These calculated values have been blurred a little, so none is exact

4H-SiC, Ga_Si–Be_Si complex by approximate HSE06 hybrid DFT → acceptor level (0/-1) below E_c 2.84 eV
corundum (Al₂O₃), C_Al–C_Al complex by approximate HSE06 hybrid DFT → triple donor level (+3/+2) above E_v -0.1 eV
α-GaN, Sc_Ga–Be_Ga complex by approximate HSE06 hybrid DFT → binding energy of the complex for Be_Ga× + Sc_Ga× ⇌ (Be_Ga-Sc_Ga)× (positive = bound) 0.22 eV
HfO2 [Pca21], F on O's site next to a vacancy of Hf by approximate HSE06 hybrid DFT (remark: F_O–v_Hf can rearrange into a lower defect) → transition level (-1/-3) above E_v 1.92 eV